Machine-learning estimates, not calculations

| Compound | Functional | Remark | Work of separation W_sep [J/m²] |
|---|---|---|---|
| I4/mmm TiAl3(101) on P63/mmc Mg(0001) | estimated r2SCAN+rVV10 | - | 1.96 |
| AgMg (110)/TiO2-terminated SrTiO₃ (001) interface | estimated r2SCAN+rVV10 | this method failed a lab check: a work of adhesion's change between two substrates | 1.29 |
| TbHg (110)/Nb₃Al₂C (110) | estimated r2SCAN+rVV10 | - | 2.79 |
| La (111)/brookite-structured TiO₂ (110) interface | estimated r2SCAN+rVV10 | this method failed a lab check: a work of adhesion's change between two substrates | 2.35 |
| LaOCl (001)/CdSiAs₂ (110) | estimated r2SCAN+rVV10 | - | 0.31 |
| R-3c LaAlO3(01-12) on Pnma Sb2S3(100) | estimated r2SCAN+rVV10 | - | 0.56 |
| Pd₂Ge (101̄0)/Y₂C₃ (110) | estimated r2SCAN+rVV10 | - | 2.87 |
| I4/mmm In(101) on R-3m Bi(0001) | estimated r2SCAN+rVV10 | - | 0.56 |